Estimates for ideal, clean interfaces

## PdCoO₂(0001) (R3̄m) on top of B₁₃C₂(011̄2) (R3̄m)
surrogate r²SCAN+rVV10 results
work of separation per unit area: 4.8 J/m²

## BiTi₈O₇(010) (Cmmm) on top of BiOCl(001) (P4/nmm)
surrogate r²SCAN+rVV10 results
remark: this method failed a lab check: work of separation
work of separation per unit area: 0.6 J/m²

## P-421c Pd4S(100) on Ccce AuSn4(001)
surrogate r²SCAN+rVV10 results
work of separation per unit area: 2.6 J/m²

## V₃Sn(100) (Pm3̄n) on top of RbI(110) (Fm3̄m)
surrogate r²SCAN+rVV10 results
remark: this method failed a lab check: work of separation
work of separation per unit area: 0.6 J/m²

## K₂SO₄(100) (Pnma) on top of AlGaN₂(100) (Pmc2₁) [wurtzite (11-20)]
surrogate r²SCAN+rVV10 results
work of separation per unit area: 0.7 J/m²

## P63/mmc RhTe(10-10) on P63/mmc Ta2AlC(0001)
surrogate r²SCAN+rVV10 results
work of separation per unit area: 3.7 J/m²

## Cu₂HgSiTe₄(001) (I4̄2m) on top of ZrCoBi(100) (F4̄3m)
surrogate r²SCAN+rVV10 results
work of separation per unit area: 1.8 J/m²

## P63/mmc NbSe2(0001) on P4/mmm NbIr(101)
surrogate r²SCAN+rVV10 results
work of separation per unit area: 2.2 J/m²

## NbTe₄(100) (P4/mcc) on top of IrGe(001) (Pnma)
surrogate r²SCAN+rVV10 results
work of separation per unit area: 1 J/m²

## SrMg(100) (Pm3̄m) on top of Li₂ZrF₆(101̄0) (P3̄1m)
surrogate r²SCAN+rVV10 results
remark: this method failed a lab check: work of separation
work of separation per unit area: 0.4 J/m²

## P63/mmc Cd(0001) on Pm-3m TbZn(111)
surrogate r²SCAN+rVV10 results
work of separation per unit area: 1.9 J/m²

## MgB₂(101̄1) (P6/mmm) on top of TiC(100) (Fm3̄m)
surrogate r²SCAN+rVV10 results
work of separation per unit area: 2.8 J/m²

## WC(101̄0) (P6̄m2) on top of LiI(110) (Fm3̄m)
surrogate r²SCAN+rVV10 results
remark: this method failed a lab check: work of separation
work of separation per unit area: 0.3 J/m²

## ZnSiN₂(100) (Pna2₁) on top of BiVO₄(001) (Pbcn)
surrogate r²SCAN+rVV10 results
work of separation per unit area: 2.2 J/m²

## Nb₅Se₄(100) (I4/m) on top of AlF₃(101̄4) (R3̄c)
surrogate r²SCAN+rVV10 results
remark: this method failed a lab check: work of separation
work of separation per unit area: 0.9 J/m²

## Pnma ZrGe(001) on F-43m AlP(110)
surrogate r²SCAN+rVV10 results
remark: this method failed a lab check: work of separation
work of separation per unit area: 1.4 J/m²

## ZrSi₂(010) (Cmcm) on top of Ta₃AlC₂(0001) (P6₃/mmc)
surrogate r²SCAN+rVV10 results
work of separation per unit area: 5.3 J/m²

## Li₃N(101̄0) (P6/mmm) on top of YNiSb(110) (F4̄3m)
surrogate r²SCAN+rVV10 results
work of separation per unit area: 1.3 J/m²

## P4/mbm Nb3Si2(110) on Cmc21 Sr2Nb2O7(010)
surrogate r²SCAN+rVV10 results
remark: this method failed a lab check: work of separation
work of separation per unit area: 1.3 J/m²

## YZn(110) (Pm3̄m) on top of Ni(100) (Fm3̄m)
surrogate r²SCAN+rVV10 results
work of separation per unit area: 3.9 J/m²

## R-3m Sr2NI(0001) on I4/mmm Pr2O2Te(101)
surrogate r²SCAN+rVV10 results
work of separation per unit area: 0.3 J/m²

## LaRu₂(100) (Fd3̄m) on top of Co₂MnGa(110) (Fm3̄m)
surrogate r²SCAN+rVV10 results
work of separation per unit area: 3.6 J/m²

## MgAg(100) (Pm3̄m) on top of Ca₂Ta₂O₇(100) (Fd3̄m)
surrogate r²SCAN+rVV10 results
remark: this method failed a lab check: work of separation
work of separation per unit area: 0.9 J/m²

## Pnma BaH2(001) on Pm-3m KMgF3(100)
surrogate r²SCAN+rVV10 results
work of separation per unit area: 0.8 J/m²